Values estimated by a neural network for known or invented materials.

orthorhombic CuFeSSe in #25, temperature: 300 / ML-r2SCAN+rVV10 / mean lattice thermal conductivity with one isotope of each element at 300 K by the Boltzmann equation in r2SCAN 8 W/(m K)
cubic Ca2FN in #227, temperature: 300 K / ML-r2SCAN / isotopically pure lattice thermal conductivity 4 W/(m K)
orthorhombic Al5Sb3Te3 in #25 / ML-r2SCAN+rVV10 / mean lattice thermal conductivity with one isotope of each element at 300 K by the Boltzmann equation in r2SCAN 9 W/(m K)
tetragonal AgGaS2 in #122 / ML-r2SCAN+rVV10 / mean lattice thermal conductivity with one isotope of each element at 300 K by the Boltzmann equation in r2SCAN 0.9 W/(m K)
monoclinic Bi3O7Os in #4, temperature: 300 / ML-r2SCAN / mean lattice thermal conductivity with one isotope of each element at 300 K by the Boltzmann equation in r2SCAN 1.6 W/(m K)
rhombohedral BiS6Y3 in #146 / ML-r2SCAN / mean lattice thermal conductivity with one isotope of each element at 300 K by the Boltzmann equation in r2SCAN 2.6 W/(m K)
orthorhombic Fr2MnS3SeV in #69, temperature: 300 K / ML-r2SCAN+rVV10 / isotopically pure lattice thermal conductivity 1.0 W/(m K)
orthorhombic Ru3S5Se in #31, temperature: 300 K / ML-r2SCAN / isotopically pure lattice thermal conductivity 22 W/(m K)